Machine-learning estimates, not calculations

zinc-blende BeTe (100) grown on ferroelectric orthorhombic HfO2 (100)
functional: ML-r2SCAN+rVV10
W_sep: 1.2 J/m2

Ni (001)/RuSi (110) stack
functional: ML-r2SCAN+rVV10
remark: this method has passed no lab check, and failed one on pairs that react
W_sep: 4.2 J/m2

cubic HoTl (100) grown on C15 ZrW2 (110)
functional: ML-r2SCAN+rVV10
W_sep: 3.8 J/m2

I41/a HfGeO4(001) on Pm-3m Ca3BiN(100)
functional: ML-r2SCAN+rVV10
W_sep: 2 J/m2

hexagonal NbN (10-10) grown on orthorhombic Sb2S3 (100)
functional: ML-r2SCAN+rVV10
remark: this method failed a lab check: work of separation
W_sep: 0.4 J/m2

Sc (0001)/CaWO4 (001) stack
functional: ML-r2SCAN+rVV10
remark: this method failed a lab check: a work of adhesion's change between two substrates
W_sep: 2 J/m2

Fm-3m Ni(111) on P63/mmc Hf(0001)
functional: ML-r2SCAN+rVV10
W_sep: 5 J/m2

tetragonal Mo5Si3 (100) grown on delafossite PtCoO2 (0001)
functional: ML-r2SCAN+rVV10
W_sep: 6.2 J/m2

Heusler Co2FeSi (110) grown on tetragonal CuInSe2 (110)
functional: ML-r2SCAN+rVV10
remark: this method failed a lab check: work of separation
W_sep: 2 J/m2

Td-TaIrTe4 (001) grown on cubic DyH2 (111)
functional: ML-r2SCAN+rVV10
W_sep: 1.2 J/m2

trigonal Sc2C (01-11) grown on orthorhombic Nb2B3 (010)
functional: ML-r2SCAN+rVV10
W_sep: 4.1 J/m2

I4/mmm Pt2Si(112) on Pm-3n V3Sb(110)
functional: ML-r2SCAN+rVV10
W_sep: 4.9 J/m2

hcp Er (10-10) grown on tetragonal W5Si3 (101)
functional: ML-r2SCAN+rVV10
W_sep: 3.7 J/m2

C15 ScNi2 (110) grown on fluorite-type NiSi2 (110)
functional: ML-r2SCAN+rVV10
W_sep: 3.7 J/m2

rhombohedral MgPSe3 (0001) grown on cubic KCl (110)
functional: ML-r2SCAN+rVV10
W_sep: 0.2 J/m2

Fm-3m TbTe(100) on P-4m2 AlInAs2(112) [zincblende (110)]
functional: ML-r2SCAN+rVV10
remark: this method failed a lab check: work of separation
W_sep: 0.8 J/m2

monoclinic Y2SiO5 (20-1) grown on trigonal ZrS2 (0001)
functional: ML-r2SCAN+rVV10
W_sep: 0.7 J/m2

bcc W (111) grown on hexagonal MnAs (10-11)
functional: ML-r2SCAN+rVV10
W_sep: 3.5 J/m2

Fm-3m Co2FeAl(111) on Pm-3m TbMg(111)
functional: ML-r2SCAN+rVV10
W_sep: 3.3 J/m2

P6/mmm TaB2(0001) on Fm-3m LiCl(100)
functional: ML-r2SCAN+rVV10
remark: this method failed a lab check: work of separation
W_sep: 0.4 J/m2

Fm-3m Rb2Se(110) on Pmmn CrSBr(001)
functional: ML-r2SCAN+rVV10
W_sep: 0.3 J/m2

hexagonal Tm (10-11) grown on cubic YbHg (110)
functional: ML-r2SCAN+rVV10
W_sep: 2.2 J/m2

orthorhombic Ru5Si3 (010) grown on bcc Mo (110)
functional: ML-r2SCAN+rVV10
W_sep: 4.9 J/m2

zircon-type TaBO4 (100) grown on orthorhombic SrH2 (011)
functional: ML-r2SCAN+rVV10
W_sep: 1.6 J/m2

cubic SnTe (111) grown on hexagonal Li3As (0001)
functional: ML-r2SCAN+rVV10
W_sep: 0.7 J/m2

rock-salt TbTe (100) grown on hexagonal TaB2 (10-12)
functional: ML-r2SCAN+rVV10
W_sep: 2 J/m2

hexagonal Co (10-10) grown on δ-UO3 (110)
functional: ML-r2SCAN+rVV10
remark: this method failed a lab check: work of separation
W_sep: 1.9 J/m2

body-centered tetragonal In (110) grown on cubic ThN (100)
functional: ML-r2SCAN+rVV10
W_sep: 1.5 J/m2

cubic Yb (111) grown on hexagonal Al5C3N (0001)
functional: ML-r2SCAN+rVV10
remark: this method failed a lab check: work of separation
W_sep: 1.1 J/m2

orthorhombic HfSi (210) grown on rock-salt NdTe (100)
functional: ML-r2SCAN+rVV10
W_sep: 1.3 J/m2

Pd(001) on SrF2(110) (fluorite structure)
functional: ML-r2SCAN+rVV10
remark: this method failed a lab check: a work of adhesion's change between two substrates
W_sep: 0.6 J/m2

orthorhombic Ir2Si (100) grown on tetragonal Sn (100)
functional: ML-r2SCAN+rVV10
W_sep: 3.3 J/m2